Estimates for ideal, clean interfaces

* PtSb(10-10)/Mo3Si(110) interface: ML-predicted r2SCAN+rVV10 work of separation per unit area 3.3 J/m2
* LaRu2(100)/Bi2SiO5(100) interface: ML-predicted r2SCAN+rVV10 (remark: this method failed a lab check: work of separation) work of separation per unit area 3 J/m2
* Mg(0001) coating on CrB-type TaB(111): ML-predicted r2SCAN+rVV10 (remark: this method has passed no lab check, and failed one on pairs that react) interface separation energy 2.5 J/m2
* Nb(110)/Pd(111) interface: ML-predicted r2SCAN+rVV10 work of separation per unit area 5 J/m2
* ZrC(100)/Bi2TeO6(010) interface: ML-predicted r2SCAN+rVV10 (remark: this method failed a lab check: work of separation) work of separation per unit area 2.3 J/m2
* PdGe(101)/Cs2S(001) interface: ML-predicted r2SCAN+rVV10 (remark: this method failed a lab check: work of separation) work of separation per unit area 0.7 J/m2
* Cu3Sn(100)/Re(0001) interface: ML-predicted r2SCAN+rVV10 work of separation per unit area 4 J/m2
* LaMg(100)/InAs(110) interface: ML-predicted r2SCAN+rVV10 (remark: this method failed a lab check: work of separation) work of separation per unit area 2 J/m2
* tetragonal BaTiO3(110)/CrN(100) interface: ML-predicted r2SCAN+rVV10 work of separation per unit area 1.4 J/m2
* NiAl(110) coating on valentinite-type Sb2O3(100): ML-predicted r2SCAN+rVV10 (remark: this method failed a lab check: a work of adhesion's change between two substrates) interface separation energy 0.4 J/m2
* Ni(111) on Si-ended CoSi(111) (FeSi structure): ML-predicted r2SCAN+rVV10 (remark: this method has passed no lab check, and failed one on pairs that react) interface separation energy 4.2 J/m2
* BeTe(110)/Sb2AsS2(20-1) interface: ML-predicted r2SCAN+rVV10 work of separation per unit area 0.3 J/m2
* ZrSi(001)/CaGeN2(100) interface: ML-predicted r2SCAN+rVV10 (remark: this method failed a lab check: work of separation) work of separation per unit area 2.7 J/m2
* P63/mmc Ti2AlC(0001) on P63/mmc Re(10-10): ML-predicted r2SCAN+rVV10 work of separation per unit area 5.5 J/m2
* LaPt2(110)/Mg(10-10) interface: ML-predicted r2SCAN+rVV10 work of separation per unit area 2.5 J/m2
* CdTe(111)B/CaMg2N2(0001) interface: ML-predicted r2SCAN+rVV10 work of separation per unit area 0.8 J/m2
* Fm-3m Pd(100) on I41/amd SrCu2O2(101): ML-predicted r2SCAN+rVV10 (remark: this method failed a lab check: work of separation) work of separation per unit area 1.4 J/m2
* NbSe2(0001)/Ta2GaC(0001) interface: ML-predicted r2SCAN+rVV10 work of separation per unit area 2.4 J/m2
* P4/nmm InBi(001) on Pm-3m PbTiO3(100): ML-predicted r2SCAN+rVV10 (remark: this method failed a lab check: work of separation) work of separation per unit area 0.4 J/m2
* I-4 ZnIn2Te4(100) on F-43m ScPtSb(100): ML-predicted r2SCAN+rVV10 work of separation per unit area 1.1 J/m2
* CuTe(001)/Nb2O5(001) interface: ML-predicted r2SCAN+rVV10 (remark: this method failed a lab check: work of separation) work of separation per unit area 0.3 J/m2
* Co2MnGa(110)/Pd3Sn(111) interface: ML-predicted r2SCAN+rVV10 work of separation per unit area 3.4 J/m2
* Pm-3m TmTl(111) on I4/mmm In(101): ML-predicted r2SCAN+rVV10 work of separation per unit area 1.8 J/m2
* VRh3(100)/Cu2CdGeSe4(001) interface: ML-predicted r2SCAN+rVV10 (remark: this method failed a lab check: work of separation) work of separation per unit area 2.5 J/m2
* VN(100)/TiO(20-1) interface: ML-predicted r2SCAN+rVV10 work of separation per unit area 3.6 J/m2
* PdCoO2(0001)/NiSi2(111) interface: ML-predicted r2SCAN+rVV10 work of separation per unit area 4.9 J/m2
* NbTe4(100)/KErS2(10-14) interface: ML-predicted r2SCAN+rVV10 (remark: this method failed a lab check: work of separation) work of separation per unit area 0.4 J/m2
* Ga(010) coating on Ti-ended orthorhombic perovskite-type CaTiO3(010): ML-predicted r2SCAN+rVV10 (remark: this method failed a lab check: a work of adhesion's change between two substrates) interface separation energy 0.9 J/m2
* Im-3m Cr(110) on Fd-3m Si(100): ML-predicted r2SCAN+rVV10 (remark: this method failed a lab check: work of separation) work of separation per unit area 3.1 J/m2
* cubic TaN(100)/Zr2Si(101) interface: ML-predicted r2SCAN+rVV10 work of separation per unit area 2.5 J/m2
* R32 Ni3Se2(10-11) on Fm-3m TaC(100): ML-predicted r2SCAN+rVV10 work of separation per unit area 1.3 J/m2
* Fm-3m Co(110) on Pnma Ca2Si(100): ML-predicted r2SCAN+rVV10 (remark: this method failed a lab check: work of separation) work of separation per unit area 2 J/m2